| compound | space group | system | method | remark | result |
|---|---|---|---|---|---|
| amorphous Sn48Ga18In18Zn16 oxide | - | - | ML-DFT (r2SCAN) | a learned potential made the glass | dielectric constant κ (static) 14.5 |
| β-(In₀.₂₅Ga₀.₇₅)₂O₃/β-(Al₀.₂₅Ga₀.₇₅)₂O₃ heterostructure, (001) orientation, at the in-plane lattice constant of β-Al₀.₅In₀.₂₅Ga₁.₂₅O₃ | - | - | an ML model of a dielectric-dependent hybrid with spin–orbit coupling | this method failed a lab check | CBO (β-Al₀.₅Ga₁.₅O₃ − β-In₀.₅Ga₁.₅O₃) 0.65 eV |
| amorphous Fe43Nb40P17 | - | - | ML-DFT (r2SCAN) | a learned potential made the glass; the modulus is about 15% above a fully relaxed glass's | E 149 GPa |
| ErPO₄ | I4₁/amd | point defect N_O | ML-hybrid DFT (HSE06) | further charges may be stable; 4f levels left out | (0/-1) charge transition level above the VBM 2.86 eV |
| CeB₂C₁₆ | Cmmm | - | ML-r2SCAN, quasi-harmonic to first order | - | r2SCAN-calculated average linear thermal expansivity at T = 300 K 3.2 ppm/°C |
| Zn (10-10) contact to single-layer PtSe₂ | - | - | ML-r2SCAN+rVV10 | - | unrelaxed W_sep 0.50 J/m^2 |
| K4PbI6 | P4/mnc | - | ML-hybrid DFT (HSE06) | - | estimated electronic band gap 3.60 eV |
| Mg3Se2S | Cc | (22-1) surface | ML-DFT (r2SCAN) | - | IP 6.45 eV |